Properties predicted by machine learning for materials that may not exist (not simulated directly):

Calculations on PbGeS2 in Pmc2_1, No. 26 with ML-r²SCAN yield an optical dielectric constant calculated with r2SCAN of 11.5.

Calculations on olivine-type LiScSiO4 with ML-r²SCAN yield an optical dielectric constant calculated with r2SCAN of 3.20.

With ML-HSE06, we obtain for Li2Te3Mo2Se2 in P1 a high-frequency dielectric constant of 11.3.

With ML-r²SCAN, we obtain for NiGa2O4 in Fd-3m a high-frequency dielectric constant of 4.16.

Calculations on In3AlP4 in P-43m with ML-r²SCAN yield a high-frequency dielectric constant of 8.9.

With ML-r²SCAN, we obtain for CaZnS2 in P6_3mc, No. 186 a high-frequency dielectric constant of 5.04.

With ML-r²SCAN+U and PBEsol+U, we obtain for Ca2TaZn2HS7 in C2/c, No. 15 a high-frequency dielectric constant of 6.33.

Calculations on RbI (rubidium iodide) in Fm-3m, No. 225 with ML-HSE06 yield a high-frequency dielectric constant of 2.70.

With ML-r²SCAN+U and HSE06, we obtain for AgNiInF6 in P-31c, No. 163 a high-frequency dielectric constant of 2.30.

With ML-r²SCAN, we obtain for RbBaLuIrO6 in F-43m, No. 216 a high-frequency dielectric constant of 7.23.

With ML-PBE0, we obtain for Dy4Ti2Zn2MoO15 in P1, No. 1 a high-frequency dielectric constant of 4.39.

With ML-HSE06, we obtain for Ba2Hf2Cd3As4Pb2O23 in P2_1/c, No. 14 a high-frequency dielectric constant of 3.65.

Calculations on Ba3AlInO6 in P-31m with ML-r²SCAN yield a high-frequency dielectric constant of 3.93.

Calculations on Ag2BeSiSe4 in I-42m, No. 121 with ML-r²SCAN yield an optical dielectric constant calculated with r2SCAN of 6.95.

With ML-HSE06, we obtain for GaSnF5 in C2/c, No. 15 a high-frequency dielectric constant of 2.62.

Calculations on C6H12MgO14P2 in P-1, No. 2 with ML-r²SCAN and r²SCAN+rVV10 yield a high-frequency dielectric constant of 2.54.

Calculations on Cu2ZnSiS4 (copper zinc silicon sulfide) in Cmcm, No. 63 with ML-r²SCAN yield an optical dielectric constant calculated with r2SCAN of 6.88.

With ML-r²SCAN, we obtain for Na4Ge3H6Ru2 in P1 a high-frequency dielectric constant of 7.60.

With ML-HSE06, we obtain for Al5Bi5As6Se3S3 in Pmm2, No. 25 a high-frequency dielectric constant of 10.3.

Calculations on CaF2 in Pbcn with ML-r²SCAN yield a high-frequency dielectric constant of 2.13.

Calculations on ordered GaSb0.75As0.25 in P-43m, No. 215 with ML-r²SCAN and r²SCAN+rVV10 yield a high-frequency dielectric constant of 15.0.

Calculations on Pb4CdSe5 in R-3m, No. 166 with ML-r²SCAN and r²SCAN+rVV10 yield a high-frequency dielectric constant of 15.2.

With ML-HSE06, we obtain for Cu3TaTeO2S in Cm a high-frequency dielectric constant of 5.91.

Calculations on Sr2PdTiO6 in R-3, No. 148 with ML-r²SCAN yield a high-frequency dielectric constant of 7.91.

With ML-HSE06, we obtain for BaSrCaBN3 in P1, No. 1 a high-frequency dielectric constant of 4.61.

Calculations on Zn(HF2)2 in Fddd with ML-HSE06 yield a high-frequency dielectric constant of 2.00.

Calculations on La2AgPO2 in P3m1, No. 156 with ML-r²SCAN yield a high-frequency dielectric constant of 9.0.

Calculations on CaSn3Te4 in I4_132, No. 214 with ML-r²SCAN yield a high-frequency dielectric constant of 25.0.

With ML-r²SCAN and r²SCAN+rVV10, we obtain for Co(C4H4N2)(SCN) in P2_1, No. 4 a high-frequency dielectric constant of 3.57.

Calculations on Mn2Ga2Se5 in P-3m1, No. 164 with ML-HSE06 yield a high-frequency dielectric constant of 6.97.

Calculations on KIrF6 (potassium hexafluoroiridate(V)) in R-3, No. 148 with ML-r²SCAN and HSE06 yield a high-frequency dielectric constant of 2.38.

With ML-HSE06, on the structure from r²SCAN+U, we obtain for NiCo3F12 in C2/c, No. 15 a high-frequency dielectric constant of 3.10.